Values estimated by a neural network for real and hypothetical materials.

According to ML-r²SCAN, TiSi on amorphous HfO2 (remark: a learned potential made the glass) has a work of separation W_sep without relaxation of 2.3 J m-2. At the ML-r2SCAN+D3 level, glassy Te0.51Ge0.19As0.12Si0.09Se0.09 (remark: a learned potential made the glass) shows a formation energy E_f of 0.0 eV atom⁻¹. At the ML-r2SCAN with HSE06 band edges level, a VPt3/AlGaN2(000-1) stack (remark: this method failed a lab check) shows an E_c − E_F at the interface of 2.3 eV. According to ML-r2SCAN+rVV10, glassy Te0.56S0.34Ge0.06Se0.04 (remark: a learned potential made the glass) has a mass density ρ_m of 4.6 g/cm^3. At the ML-r²SCAN level, Cr2Ni15P2O in P3m1 shows a plasma frequency ω_p of 2.0 eV. According to ML-r²SCAN, a (001)-oriented surface of GaCl3 (gallium trichloride) in Cmcm has a surface energy σ of 0.0 J m-2. At the ML model of a learned potential level, amorphous As47Sb8Te45 shows a ρ_mass of 5.4 g/cm^3. According to ML-r2SCAN+rVV10, glassy Hf0.59Ta0.41O2.21 (remark: a learned potential made the glass) has a ΔE_f of -3.4 eV atom⁻¹.